Estimated by a model fitted to DFT

[estimated r2SCAN+rVV10] LaRh2 (110) on a LuRh2 (100) substrate: work of separation per unit area = 3.5 J/m2
[estimated r2SCAN+rVV10] P-31m SrSb2O6(10-11) on P21/m HfSe3(10-1): work of separation per unit area = 0.5 J/m2